Machine-learning estimates for known or invented materials (not calculations)

monolayer α-In2Se3 (octahedral In down) on Ni(111) by ML-r²SCAN+rVV10 → unrelaxed work of separation 1.9 J/m²